Estimated by a model fitted to DFT

With ML-estimated r2SCAN+rVV10, we obtain for Co2FeSi(111) with a MoP(10-11) overlayer a work of separation of 4.48 J/m2. Calculations on R-3m CdCl2(0001) on R-3m Ba2NF(0001) with ML-estimated r2SCAN+rVV10 yield a work of separation of 0.58 J/m2. With ML-estimated r2SCAN+rVV10, we obtain for the interface between Zr(0001) and NbSi2(0001) (remark: this method has passed no lab check, and failed one on pairs that react) a work of separation of 4.2 J/m2. Calculations on GdGaO3(110) with a Na3Sb(10-10) overlayer with ML-estimated r2SCAN+rVV10 yield a work of separation of 0.99 J/m2.